- SrCuFe [P-62m]: ML-r²SCAN resistivity ρ at 300 K 62 micro-ohm cm
- Zr5Pb3Sb [P63/mcm], (11-22) surface: an ML model of the study of adsorption in HSE06 (starting from r2SCAN's structures) H adsorption energy (HSE06) -1.17 eV
- CaSnO3 [Pnma], Li on Ca's site: ML-r2SCAN with HSE06 band edges (remark: further charges may be stable) trap level E<sub>t</sub> − E<sub>v</sub> (0/-) 1.13 eV
- ZnCr<sub>3</sub>O(AsO<sub>4</sub>)<sub>3</sub> [P2<sub>1</sub>/m]: ML-r2SCAN+U heat of formation -1.83 eV/atom